Surrogate-model predictions

Compound & Symmetry & Case & Theory & Result \\
\hline
wurtzite GaN & - & nearest-neighbour pair of the Sr_Ga substitutional defect and one K atom in an interstitial position & ML-estimated HSE06 & neutral binding energy 3.21 eV \\
silicon & - & complex of substitutional O on the Si sublattice and a Mn interstitial & ML-HSE06 & Fermi-level-dependent binding energy at mid-gap 2.05 eV \\
Hf0.5Zr0.5O2 in hafnia's polar orthorhombic form, with Hf and Zr in alternate (001) planes & - & interstitial O atom next to substitutional Ga on the Zr site & estimated HSE06 & binding energy (positive if they attract) (Fermi level at mid-gap) 0.13 eV \\
3C-SiC & - & S_C substitutional defect immediately neighbouring the Mn_C substitutional defect & ML-predicted HSE06 & binding energy of the complex formed via Mn_C(0) + S_C(+2) + e⁻ → Mn_C–S_C(+1) 0.32 eV \\
crystalline InGaZnO4, with Ga and Zn ordered in rows & - & Al on Ga's site next to interstitial N & ML-predicted HSE06 & binding energy (positive if they attract) (Fermi level at mid-gap) 0.2 eV \\
α-Al2O3 & - & Cl replacing an O atom paired with substitutional Li on the Al sublattice & ML-predicted HSE06 & binding energy at E_F = the valence band's top 1.18 eV \\
HfO2 & Pca21 & complex of the O vacancy and a Hf atom at an interstitial site & estimated HSE06 & pair binding energy (v_O(0) + Hf_i(0) → v_O–Hf_i(0)) 1.8 eV \\
beta-Si3N4 & - & C_i defect and a single Ge atom replacing Si on neighbouring sites & surrogate HSE06 & binding energy (attraction positive) for Ge_Si(0) + C_i(0) → Ge_Si–C_i(0) 0.27 eV \\
monoclinic ZrO2 & - & F on O's site next to interstitial O & ML-predicted HSE06 & binding energy for F_O(+1) + O_i(-2) → F_O–O_i(-1) 1.12 eV \\
bulk hexagonal BN & - & N on the B sublattice adjacent to one Ni atom in an interstitial position & ML-HSE06 & binding energy (positive if they attract) (between neutral defects) 2 eV \\